Predictions of a model fitted to DFT for materials that may not exist

With ML-r²SCAN, we obtain for an Ag₄TiY(1 1 6) slab [I4/mmm, tetragonal] an E_ads(O) from r2SCAN of -2.4 eV. Calculations on a CaIr(1 1 0) slab [Pm3̄m, cubic] with ML-RPBE yield an Ead of N using RPBE of -0.8 eV. Calculations on a Cu₃FePd₂(0 1 0) slab [Pmma, orthorhombic] with an ML model of the study of adsorption in HSE06+D4 (starting from r²SCAN's structures) yield a ΔE_ads(CO) at the HSE06-D4 level of -1.4 eV. Calculations on a N₄V₃Y(1 0 0) slab [Pm3̄m, cubic] with ML-RPBE yield an Ead of O using RPBE of -0.6 eV. Calculations on a Co₃N(1 1 0) slab [Pnma, orthorhombic] with ML-RPBE yield an Ead of H using RPBE of -0.5 eV. Calculations on a N₄SrZr₃(1 0 0) slab [Pm3̄m, cubic] with an ML model of the study of adsorption in HSE06 (starting from r²SCAN's structures) yield a HSE06 ΔE_ads(S) of -1.8 eV. With ML-RPBE, we obtain for an Al₆Ge(1 0 2̄) slab [P2₁/m, monoclinic] an Ead of N using RPBE of -0.9 eV. Calculations on a NiO₈W₂Zn(1 1 1) slab [P2/c, monoclinic] with ML-RPBE yield a CO adsorption energy (RPBE) of -0.4 eV. With an ML model of the study of adsorption in HSE06 (starting from r²SCAN's structures), we obtain for the (10-1) surface of NaBa3Cu5Ag [P21/m] a HSE06 ΔE_ads(H) of -0.4 eV. With ML-r²SCAN, we obtain for the (110) surface of Ni2SnPt [P4/mmm] an E_ads(F) from r2SCAN of -0.6 eV. With ML-r²SCAN, we obtain for a BaBi₂Pb₂(1 0 0) slab [I4/mmm, tetragonal] an E_ads(H) from r2SCAN of 0.4 eV. With ML-RPBE, we obtain for a Ga₈MnNi₂₃(0 0 1) slab [Amm2, orthorhombic] an Ead of C using RPBE of 1.6 eV. Calculations on a Co₂Pd₅Pt₅(3 1 1) slab [C2/m, monoclinic] with an ML model of the study of adsorption in HSE06 (starting from r²SCAN's structures) yield a HSE06 ΔE_ads(H) of -0.6 eV. Calculations on an AlHo₃O₆(213̄4) slab [R3̄, rhombohedral] with an ML model of the study of adsorption in HSE06 (starting from r²SCAN's structures) yield a HSE06 ΔE_ads(F) of -0.1 eV. With ML-r²SCAN, we obtain for the (001) surface of Li9Ti20N30 [C2] an E_ads(O) from r2SCAN of 0.9 eV. Calculations on the (0001) surface of Mg7Ag2Ga [P3m1] with an ML model of the study of adsorption in HSE06+D4 (starting from r²SCAN's structures) yield a HSE06+D4 adsorption energy of oxygen of -1.6 eV. With an ML model of the study of adsorption in HSE06+D4 (starting from r²SCAN's structures), we obtain for a BeO(1 1 0) slab [Fdd2, orthorhombic] a ΔE_ads(NH₃) at the HSE06-D4 level of -1.1 eV. Calculations on a BaF₆Pt(235̄2) slab [R3̄, rhombohedral] with ML-r²SCAN yield an energy of adsorption of NH₃ (r²SCAN meta-GGA) of -1.6 eV. Calculations on an AlBe₂Pd(112̄0) slab [R3m, rhombohedral] with ML-RPBE yield an Ead of H using RPBE of -0.2 eV. Calculations on a Cr₃GeIr₂Ti₄(101̄10) slab [R3̄m, rhombohedral] with ML-r²SCAN yield an E_ads(H) from r2SCAN of -1.1 eV. Calculations on the (112) surface of Y6Au2Al [Immm] with ML-RPBE yield an Ead of H using RPBE of -1.0 eV. With an ML model of the study of adsorption in HSE06 (starting from r²SCAN's structures), we obtain for an Al₂Cd₄GaLa₂Ni₄(101̄2) slab [P3m1, trigonal] a HSE06 ΔE_ads(H) of -0.6 eV. Calculations on a Bi₂PTe₅Zr₅(0 0 1) slab [C2/m, monoclinic] with ML-r²SCAN yield an energy of adsorption of OOH (r²SCAN meta-GGA) of 3.4 eV. Calculations on the (111) surface of Sc6AlZn26AsS32 [Cmmm] with ML-RPBE yield a CO adsorption energy (RPBE) of -0.6 eV.